Learned estimates of DFT results for possibly hypothetical materials (not calculations).

At the ML-r²SCAN level, MoPd<sub>2</sub>Be<sub>3</sub> [Pmc2<sub>1</sub>] shows a formation enthalpy of -0.32 eV/atom.

According to ML-r²SCAN, PdSc7S12O48 [P1] has a predicted bandgap of 0.87 eV.